A fitted model's guesses for real and hypothetical materials (not calculations):

| Formula | Method | Remark | Result |
|---|---|---|---|
| PdTi on amorphous ZrO2 with 2 O/nm² between them | ML-DFT-r2SCAN | a learned potential made the glass; this method failed a lab check | effective work function 3.82 eV |
| amorphous Nd2O3 on InGaSb2 | ML-r2SCAN with hybrid band edges | a learned potential made the glass; this method failed a lab check; 4f levels left out | conduction-band edge of Nd2O3 above that of InGaSb2 2.57 eV |
| amorphous Al47Y32La17As4 oxide | ML-DFT-HSE06 | a learned potential made the glass | predicted energy gap including band tails 5.15 eV |
| amorphous B/Li-doped Al2O3 (15 cation % B and 8 cation % Li) | ML-r2SCAN+rVV10 | a learned potential made the glass | mass density ρ_m 2.90 g cm⁻³ |